Surrogate-model predictions

formula	theory	remark	work of separation [J/m²]
RuAl₂(001) [Fddd]/RbLuS₂(0001) [R-3m] interface	ML-predicted r2SCAN+rVV10	-	0.36
Im-3m Ta(110) on Fm-3m PtIn2(110)	ML-predicted r2SCAN+rVV10	-	3.48
P63/mmc Tc(10-10) on P-3m1 Mg3Sb2(0001)	ML-predicted r2SCAN+rVV10	this method failed a lab check: work of separation	2.21
Pm-3m ScPd3(111) on P-6m2 WN(10-10)	ML-predicted r2SCAN+rVV10	-	2.19
In(101) [I4/mmm]/TaVO₅(010) [Pnma] interface	ML-predicted r2SCAN+rVV10	this method failed a lab check: work of separation	0.63
Nb₅Si₃(100) [I4/mcm]/Ta₂Se(001) [P4/nmm] interface	ML-predicted r2SCAN+rVV10	-	1.55
Cs₂O(0001) [R-3m]/GaPO₄(0001) [P3₁21] interface	ML-predicted r2SCAN+rVV10	-	1.14
Fm-3m Pd(100) on I-4 ZnAl2Se4(001)	ML-predicted r2SCAN+rVV10	this method failed a lab check: work of separation	1.84
AgI(100) [F-43m]/Cu₂CdSnS₄(001) [I-42m] interface	ML-predicted r2SCAN+rVV10	-	0.4
P-6m2 WC(10-10) on I4/mcm KInTe2(100)	ML-predicted r2SCAN+rVV10	this method failed a lab check: work of separation	0.69
Ti₂AlC(0001) [P6₃/mmc]/Mg(10-10) [P6₃/mmc] interface	ML-predicted r2SCAN+rVV10	-	2.75
ErMg(110) [Pm-3m]/Cs₂TeCl₆(110) [Fm-3m] interface	ML-predicted r2SCAN+rVV10	this method failed a lab check: work of separation	2.46
YPt₂(110) [Fd-3m]/CuBr(110) [F-43m] interface	ML-predicted r2SCAN+rVV10	this method failed a lab check: work of separation	1.43
K(111) [Im-3m]/RbLuO₂(10-14) [R-3m] interface	ML-predicted r2SCAN+rVV10	this method failed a lab check: work of separation	0.24
Cu₃Al(021) [Pmmn]/TaNi₃(001) [Pmmn] interface	ML-predicted r2SCAN+rVV10	-	4.37
LaRh₂(100) [Fd-3m]/Ta₄AlC₃(0001) [P6₃/mmc] interface	ML-predicted r2SCAN+rVV10	-	4.1